Neural-network predictions for real and hypothetical materials.

With ML-DFT-HSE06, we obtain for V_Si in rhombohedral Mg1 O6 Si2 Zn1 (space group R3) (remark: further charges may be stable) an acceptor level (0/-) above Ev of 1.9 eV. With ML-DD-RSH-CAM, we obtain for Cr_Ti in monoclinic Al2 O6 Sr1 Ti1 (space group C2/c) (remark: further charges may be stable) an acceptor level (0/-) above Ev of 4.3 eV. With ML-DFT-HSE06, we obtain for Al_i in monoclinic Al1 Na1 Te2 (space group C2/c) (remark: further charges may be stable) an acceptor level (0/-) above Ev of 2.1 eV. With ML-r²SCAN with HSE06 band edges, we obtain for C_As in loellingite iron diarsenide (remark: further charges may be stable) an acceptor level (0/-) above Ev of 0.9 eV. With ML-r²SCAN with HSE06 band edges, we obtain for F_O in hexagonal Li2O2 (lithium peroxide) (space group P6_3/mmc) (remark: further charges may be stable) an acceptor level (0/-) above Ev of 1.7 eV. With ML-DFT-HSE06, we obtain for Br_i in triclinic Ba3 Br9 K1 Na2 (space group P-1) (remark: further charges may be stable) an acceptor level (0/-) above Ev of 1.8 eV. With ML-DFT-HSE06, we obtain for K on Ba's site in BaZnSnSe4 (space group I-4) (remark: further charges may be stable) an acceptor level (0/-) above Ev of 0.3 eV. With ML-r²SCAN with HSE06 band edges, we obtain for V_S in orthorhombic Ca3 S2 Se1 (space group Immm) (remark: further charges may be stable) an acceptor level (0/-) above Ev of 3.5 eV.